formula & method & remark & ideal work of separation (W_sep) [J m⁻²] \\
\hline
cubic GaSb(110)/cubic TaN(100) interface & ML-r²SCAN+rVV10 & this method failed a lab check & 1.14 \\
cuprite Cu2O(111)/β-Mo2N(001) interface, coincidence cell 3 & ML-r²SCAN+rVV10 & this method failed a lab check & 2.74 \\